Estimated by a model fitted to DFT

Calculations on substitutional Cl on the N site immediately neighbouring one Hf atom in place of a host Al atom in w-AlN with ML-HSE06 (remark: shallow levels aren't counted) yield a E(0/-1) − E_VBM of 5.37 eV.

Calculations on a nearest-neighbor pair of Na substituting for Ga and Al substituting for Ga in β-Ga2O3 with ML-predicted HSE06 (remark: shallow levels aren't counted) yield a transition level above valence band (+1/0) of 0.68 eV.

With estimated HSE06, we obtain for the Co_i-Ni_i pair in h-BN (P63/mmc) an energy gain upon Co_i(+2) + Ni_i(+1) → Co_i–Ni_i(+3) of -1.36 eV.

Calculations on Cd on Hf's site next to interstitial vanadium (V, which isn't a vacancy) in monoclinic HfO2 (P21/c) with ML-estimated DFT-HSE06 yield an E_bind ((Cd(Hf)-vanadium(i)) (q = +3) from Cd(Hf) (q = 0) + vanadium(i) (q = +3), positive means attraction) of 0.7 eV.

Calculations on the interstitial N atom [0] in BAs (zinc-blende) with ML-predicted HSE06 yield an energy barrier for diffusion (excluding formation) of 1.63 eV.

With estimated HSE06, we obtain for the Ga_Si substitutional defect and one Be atom in place of a host Si atom side by side in 3C-SiC a binding energy (positive if they attract) (Fermi level at the conduction band's bottom) of -1.05 eV.

Calculations on diffusing Pd interstitials with charge +2 in C (Fd-3m) (diamond-cubic) with estimated r2SCAN yield a migration barrier of 2.71 eV.

With ML-HSE06, we obtain for the Nb_Si-H_i pair in sinoite (Si2N2O) (remark: shallow levels aren't counted) a 0/-1 charge-state transition energy above the VBM of 4.48 eV.